Machine-learning estimates, not calculations

Pm-3m LuMg(110) on Cmmm BiTi8O7(010) by estimated r2SCAN+rVV10 → ideal work of separation (W_sep) 2.23 J m⁻²
cubic HfW2 (111)/fcc Pt (110) interface by estimated r2SCAN+rVV10 → ideal work of separation (W_sep) 6.28 J m⁻²
R-3m RbLuS2(0001) on P2/c YTaO4(010) by estimated r2SCAN+rVV10 → ideal work of separation (W_sep) 0.29 J m⁻²
P-3m1 La2O2S(01-11) on Pmc21 AlGaN2(110) [wurtzite (10-10)] by estimated r2SCAN+rVV10 → ideal work of separation (W_sep) 1.33 J m⁻²
β-Mn-type Mo3Al2C (100)/TiSi2 (010) (Cmcm) interface by estimated r2SCAN+rVV10 → ideal work of separation (W_sep) 4.05 J m⁻²
orthorhombic CaTi2O4 (001)/hexagonal InGaO3 (0001) interface by estimated r2SCAN+rVV10 (remark: this method failed a lab check: work of separation) → ideal work of separation (W_sep) 2.25 J m⁻²
hexagonal TaB2 (0001)/M'-GdTaO4 (001) interface by estimated r2SCAN+rVV10 (remark: this method failed a lab check: work of separation) → ideal work of separation (W_sep) 2.02 J m⁻²
fcc Pt (111)/γ-AgI (111)B interface by estimated r2SCAN+rVV10 (remark: this method failed a lab check: work of separation) → ideal work of separation (W_sep) 1.14 J m⁻²